{"formula": "Ag(001)/X1 oxyorthosilicate-type La2SiO5(−101)", "xc": "ML-r2SCAN+rVV10", "remark": "this method failed a lab check", "work of separation [J/m²]": 0.7}
{"formula": "CdAlAsSe", "sg": "R3m", "case": "As vacancy, in the growth that favours it most", "xc": "ML-r2SCAN+rVV10 with HSE06 band edges", "remark": "further charges may be stable", "formation energy with Fermi level in mid gap [eV]": 3.1}